Machine-learning estimates, not calculations

| Crystal | Method | Remark | Result |
|---|---|---|---|
| tetragonal YSi2(103) deposited on tetragonal MoO2(101) | ML-estimated r2SCAN+rVV10 | - | work of separation (WoS) 1.8 J m-2 |
| P63/mmc V2AlC(0001) on P-3m1 Ag2F(10-10) | ML-estimated r2SCAN+rVV10 | - | work of separation (WoS) 3.2 J m-2 |
| cubic NbN(100) deposited on tetragonal Mn2Au(103) | ML-estimated r2SCAN+rVV10 | - | work of separation (WoS) 2.1 J m-2 |
| cubic MgPd(110) deposited on cubic GaSb(110) | ML-estimated r2SCAN+rVV10 | this method failed a lab check: work of separation | work of separation (WoS) 1.5 J m-2 |
| orthorhombic Ga(111) deposited on cubic NiO(100) | ML-estimated r2SCAN+rVV10 | this method failed a lab check: work of separation | work of separation (WoS) 0.9 J m-2 |
| Ce(111) on Y-ended YB2(11−21) (aluminium diboride structure) | ML-estimated r2SCAN+rVV10 | this method has passed no lab check, and failed one on pairs that react | interfacial cleavage energy 1.9 J m-2 |
| Cmcm LaRh(001) on Pm-3m Ti3AlC(111) | ML-estimated r2SCAN+rVV10 | - | work of separation (WoS) 2.9 J m-2 |
| Zr(0001)/MoO2(−101) interface | ML-estimated r2SCAN+rVV10 | this method has passed no lab check, and failed one on pairs that react | interfacial cleavage energy 4 J m-2 |
| orthorhombic Ba2ZnAs2(010) deposited on tetragonal Mg2NF(001) | ML-estimated r2SCAN+rVV10 | - | work of separation (WoS) 0.6 J m-2 |
| cubic Pb(110) deposited on tetragonal Cu2CdSnTe4(001) | ML-estimated r2SCAN+rVV10 | this method failed a lab check: work of separation | work of separation (WoS) 0.6 J m-2 |
| tetragonal TiGa3(101) deposited on cubic Au(100) | ML-estimated r2SCAN+rVV10 | - | work of separation (WoS) 2.7 J m-2 |
| orthorhombic V2MoO8(010) deposited on tetragonal RuIn3(101) | ML-estimated r2SCAN+rVV10 | - | work of separation (WoS) 1.6 J m-2 |
| cubic NaCl(110) deposited on cubic Bi2Sn2O7(110) | ML-estimated r2SCAN+rVV10 | - | work of separation (WoS) 0.4 J m-2 |
| orthorhombic TaB(010) deposited on rhombohedral Ca2PI(0001) | ML-estimated r2SCAN+rVV10 | this method failed a lab check: work of separation | work of separation (WoS) 0.7 J m-2 |
| P63/mmc Tc(0001) on Cmcm Pd3Te2(010) | ML-estimated r2SCAN+rVV10 | - | work of separation (WoS) 3 J m-2 |
| cubic ScPt(111) deposited on rhombohedral Pt3Te4(0001) | ML-estimated r2SCAN+rVV10 | - | work of separation (WoS) 1.6 J m-2 |
| cubic Fe(110) deposited on cubic V(100) | ML-estimated r2SCAN+rVV10 | - | work of separation (WoS) 4.8 J m-2 |
| tetragonal La2BiO2(103) deposited on tetragonal Si3Ge(110) [diamond structure (100)] | ML-estimated r2SCAN+rVV10 | this method failed a lab check: work of separation | work of separation (WoS) 1.4 J m-2 |
| trigonal Ti2O(01-11) deposited on orthorhombic SrRuO3(010) | ML-estimated r2SCAN+rVV10 | - | work of separation (WoS) 4.9 J m-2 |
| cubic Rh(100) deposited on cubic TbTe(100) | ML-estimated r2SCAN+rVV10 | - | work of separation (WoS) 3.1 J m-2 |
| CoAl(110)/ZrSi2(001) interface | ML-estimated r2SCAN+rVV10 | this method has passed no lab check, and failed one on pairs that react | interfacial cleavage energy 3.1 J m-2 |
| tetragonal Hf3Te2(001) deposited on cubic LaTe(100) | ML-estimated r2SCAN+rVV10 | - | work of separation (WoS) 0.6 J m-2 |
| cubic YSe(100) deposited on tetragonal PdSe(001) | ML-estimated r2SCAN+rVV10 | this method failed a lab check: work of separation | work of separation (WoS) 2.4 J m-2 |
| orthorhombic PdSi(101) deposited on hexagonal CdS(10-10) | ML-estimated r2SCAN+rVV10 | this method failed a lab check: work of separation | work of separation (WoS) 1.1 J m-2 |
| Ag(001) on BaF2(110) (fluorite structure) | ML-estimated r2SCAN+rVV10 | this method failed a lab check: a work of adhesion's change between two substrates | interfacial cleavage energy 0.4 J m-2 |
| cubic MgAg(110) deposited on hexagonal GaN(11-20) | ML-estimated r2SCAN+rVV10 | this method failed a lab check: work of separation | work of separation (WoS) 1.9 J m-2 |
| P4/mmm Ba2Nb5O9(001) on Pnma SrZrO3(010) | ML-estimated r2SCAN+rVV10 | this method failed a lab check: work of separation | work of separation (WoS) 2.6 J m-2 |
| tetragonal NbP(101) deposited on cubic NaI(100) | ML-estimated r2SCAN+rVV10 | this method failed a lab check: work of separation | work of separation (WoS) 0.5 J m-2 |
| Nb(110) on CoSi2(111) (fluorite structure) | ML-estimated r2SCAN+rVV10 | this method has passed no lab check, and failed one on pairs that react | interfacial cleavage energy 4.1 J m-2 |
| cubic TiRe(100) deposited on tetragonal Hf2Si(001) | ML-estimated r2SCAN+rVV10 | - | work of separation (WoS) 5.3 J m-2 |
| hexagonal SrAgP(10-12) deposited on orthorhombic GeSe(100) | ML-estimated r2SCAN+rVV10 | - | work of separation (WoS) 0.9 J m-2 |
| Pca21 CoAsS(010) on P4/nmm LaSF(001) | ML-estimated r2SCAN+rVV10 | - | work of separation (WoS) 1.4 J m-2 |